(013) V4Al6ScBC5 surface (Amm2); ML-r2SCAN meta-GGA; workfunction 4.05 eV